Estimates, from a fitted model

Columns: ML-estimated elastic constant C44 [GPa]; ML-estimated bulk modulus K [GPa]
Fe0.37Ni0.63 (Fm-3m): 124, 170
Pd2S3: 12.4, 41
Cd2Si: 33.2, 63
Au0.85Pd0.15 (Fm-3m): 44.7, 180
NbSi (Im-3m): 108, 190
Al2Pb: 21.0, 52
EuBa4Cl11: 12.3, 32
InOsCu: 61, 160
MnSi12: 73, 100
K3LiCr3PO12: 14.6, 31
GaMoCo2: 131, 210
Ne0.9Br0.1: 1.66, 2.7
ordered Rb0.5Li0.5Cl: 7.4, 20
Tl2AgBiCl6: 8.9, 27
NdCo3.8B4Rh0.2: 103, 200
Os3Sn7: 29.3, 130
Pt0.64Rh0.36: 120, 270
NbTiCo: 58, 180
SnS1.18Se0.82: 8.6, 32
N0.8Br1.2O5: 10.8, 17
Ni0.53Rh0.47 (Fm-3m): 147, 220
CrCoRe: 150, 270
Ir3Eu8: 15.5, 32
Zr2Tb2O7: 92, 170
Li2K3HO3: 10.7, 29
Hf0.4V0.6 (Im-3m): 29.1, 120
BiLaO3 (R-3c): 34.4, 73
Sm3WO6Br3: 43.2, 90
Ba0.0778Ca0.0032Mg0.069Al1.9Si3Fe2.925O12: 91, 180
Mg3Sr: 18.3, 29
Zn1.99Cd0.01NF: 39.8, 110
Ni3.04Al0.88Ta0.072V0.008: 128, 180